To the reader: each result here is what a machine-learned model estimates the named functional would give, not a calculation or measurement. Some random noise has been added.

As for an interstitial O atom bound to a vacancy with two Ge on neighbouring lattice sites in Si-I, the neutral-interstitial binding energy with ML-predicted HSE06 comes out at about 2.4 eV.
For the segregation energy (negative when the best interface site is more stable than a site inside the semiconductor) of a single N interstitial at the interface that SiGe (110) forms with W (remark: an idealized interface), ML-predicted r2SCAN yields -2.0 eV.
The ML-predicted HSE06 data give the association energy (energy released on pairing) for neutral pair from neutral constituents for Cd on Ge's site next to interstitial Pt in zinc-blende SiGe (F-43m, an ordered alloy) as 1.92 eV.
The predicted pair binding energy (energy cost of separating the pair) for neutral pair from neutral constituents for a complex of Ag replacing Al and P replacing O in rhombohedral LaAlO3, using ML-predicted HSE06, is 1.2 eV.
We consider Y on Ge's site next to interstitial Co in diamond-cubic Ge (Fd-3m), for which the ML-predicted HSE06 pair binding energy (neutral pair from neutral constituents, isolated defects minus complex) is 1.33 eV.
The Eb (neutral defects, energy cost of separating the pair) that ML-predicted HSE06 assigns to the Pt_i–Sc_i center in zinc-blende SiGe (chemically ordered alloy) is 1.54 eV.
Based on ML-predicted HSE06, the total binding energy (energy released on assembling the neutral cluster from isolated neutral defects) for a cluster of one Sn and two Sb substituted next to a vacancy in diamond cubic Si (Fd-3m) is estimated at 4.0 eV.
Evaluating the neutral-interstitial binding energy for the Ta_i defect bound to a vacancy with four Sb on neighbouring lattice sites in silicon (Si) with ML-predicted HSE06 gives 1.11 eV.
We consider Mn at an interstitial site attached to a vacancy with one S on neighbouring lattice sites in diamond-cubic Ge (remark: all defects neutral), for which the ML-predicted HSE06 interstitial trapping energy is about 3.79 eV.
ML-predicted r2SCAN best-site segregation energy (interface minus semiconductor interior) for Sb substituting for Ge sitting between the PtGe₂ film and the Ge (111) surface (remark: an idealized interface): about -1.0 eV.
ML-predicted r2SCAN predicts the interface segregation energy for the Be_Ge substitutional defect at the interface of Ge (110) with an overlayer of HfGe (remark: an idealized interface) to be about -0.2 eV.
Within ML-predicted r2SCAN+rVV10, the work of separation for the Au (001)/RuSi (110) boundary decorated with 1.1e15 atoms/cm² of C (remark: this method has passed no lab check, and failed one on pairs that react) comes to about 1.4 J/m^2.
